Estimates, from a fitted model

Columns: ML-estimated volume per atom V₀ [Å³]; ML-estimated highest zone-center phonon frequency [cm⁻¹]; ML-estimated Debye temperature [K]; ML-estimated thermal conductivity k [W/(cm K)]
TbSnRh2 is 17.9 200 285 0.291
Na3WBrO4 is 17.6 910 266 0.0153
BC4CsS4 is 22 1900 195 0.0213
hexagonal As0.2P0.8F5 (#194) is 13.7 1100 206 0.0153
Li2ErZn5As5 is 19.3 290 316 0.0271
Er4IrSe is 24 190 199 0.0109
Cr4Te3H6N8O8 is 13.5 2600 272 0.0257
Rb7Ni3Te2I21 is 40 200 112 0.00378
YbIn2 is 26 150 209 0.099
Y3Sn11 is 26 160 203 0.249
orthorhombic Tb3ReS7 (#63) is 20 400 288 0.0143
Rb1.2K0.8O2 is 21 770 226 0.0093
CoCuSn is 14.4 260 326 0.309
MgNiGeIr is 13.4 320 300 0.252
V2Ti2H4O11 is 11.1 2200 450 0.0267
ordered Cs0.5Na0.5Br is 35 140 154 0.0072